# Output of a DFT surrogate for known or invented materials (not simulated directly)

monazite-type bismuth(III) arsenate
functional: ML-r2SCAN
low-frequency dielectric constant: 40.7